Neural-network predictions for materials that may not exist (not calculations):

ML-r²SCAN+U predicts that triclinic NaMn(CS3)2 (No. 2) has a maximum magnetic moment on an individual atom of 3.81 μB.

ML-r²SCAN gives monoclinic Sb4ZnO9 (No. 13) an estimated slope of E_g versus the natural logarithm of volume of -3.38 eV.